ML estimates for possibly hypothetical materials:

Na and Hg on each other's sites in NaHg2InTe4 [I-42m] (charge: 0) was studied in ML-r²SCAN+rVV10, where its energy required to interchange two atoms on nearby lattice sites equals 0.5 eV. Co and Zn on each other's sites in Zn₂CoO₃ [P4/mmm] (charge: 0) was studied in ML-r2SCAN, where its energy required to interchange two atoms on nearby lattice sites equals 0.2 eV. Cu and Ag on each other's sites in Cu₃Ag [Pm3̄m] (charge: 0) was studied in ML-r2SCAN, where its energy required to interchange two atoms on nearby lattice sites equals 0.0 eV. In and Pt on each other's sites in In₂PtLa [Cmcm] (charge: 0) was studied in ML-r2SCAN, where its energy required to interchange two atoms on nearby lattice sites equals 1.1 eV.